Estimates for ideal, clean interfaces

| crystal | theory | remark | W_sep [J/m²] |
|---|---|---|---|
| hexagonal CuAlO2(10-10) on top of CdSiAs2(110) | ML-predicted r2SCAN+rVV10 | - | 0.6 |
| Ag2F(10-10) on top of NaI(110) | ML-predicted r2SCAN+rVV10 | this method failed a lab check: work of separation | 0.7 |
| CoSi2(110) on top of Ni2Ge(001) | ML-predicted r2SCAN+rVV10 | - | 4.2 |
| Pnnm NiSb2(010) on Fm-3m Co2FeAl(111) | ML-predicted r2SCAN+rVV10 | - | 3.05 |
| NiSi2(110) on top of Nb3B4(001) | ML-predicted r2SCAN+rVV10 | - | 3.76 |
| Cu(111) on top of CaHBr(001) | ML-predicted r2SCAN+rVV10 | this method failed a lab check: work of separation | 0.31 |
| zabuyelite-structured Li2CO3(001)–Na(110) interface | ML-predicted r2SCAN+rVV10 | this method failed a lab check: a work of adhesion's change between two substrates | 0.44 |
| Nb3Ge(111) on top of CaMg2As2(0001) | ML-predicted r2SCAN+rVV10 | this method failed a lab check: work of separation | 2.19 |
| K2Se(110) on top of FeSi(110) | ML-predicted r2SCAN+rVV10 | - | 0.87 |
| HfC(100) on top of SiC2N4(100) | ML-predicted r2SCAN+rVV10 | this method failed a lab check: work of separation | 1.19 |
| NbP(101) on top of ZnAl2O4(111) | ML-predicted r2SCAN+rVV10 | this method failed a lab check: work of separation | 1.85 |
| Ba2ZnN2(110) on top of AgInS2(101) | ML-predicted r2SCAN+rVV10 | - | 1.41 |
| CrO2(100) on top of NbAs2(001) | ML-predicted r2SCAN+rVV10 | - | 2.65 |
| CuAl2-structured Ni2B(112)–V(110) interface | ML-predicted r2SCAN+rVV10 | this method has passed no lab check, and failed one on pairs that react | 5.41 |
| cubic NbN(100) on top of CaO2H2(0001) | ML-predicted r2SCAN+rVV10 | this method failed a lab check: work of separation | 0.69 |
| BaS(100) on top of BiCuS2(001) | ML-predicted r2SCAN+rVV10 | - | 0.56 |
| NdMg2(100) on top of Mo(110) | ML-predicted r2SCAN+rVV10 | - | 2.85 |
| TaN-terminated ε-Fe2N-structured Ta2N(11−21)–Pb(111) interface | ML-predicted r2SCAN+rVV10 | this method has passed no lab check, and failed one on pairs that react | 1.96 |
| Pnma NiSi(011) on Im-3m Mo(110) | ML-predicted r2SCAN+rVV10 | - | 3.98 |
| NbSi2(10-10) on top of Ca3GeO(121) | ML-predicted r2SCAN+rVV10 | this method failed a lab check: work of separation | 2.07 |
| YCu5(11-21) on top of CaCd2Sb2(10-11) | ML-predicted r2SCAN+rVV10 | this method failed a lab check: work of separation | 1.64 |
| BeS(110) on top of Se(10-10) | ML-predicted r2SCAN+rVV10 | - | 0.27 |
| Ti5Si3(10-11) on top of CaF2(110) | ML-predicted r2SCAN+rVV10 | this method failed a lab check: work of separation | 1.13 |
| TiH2(101) on top of KNdTe2(10-14) | ML-predicted r2SCAN+rVV10 | this method failed a lab check: work of separation | 0.65 |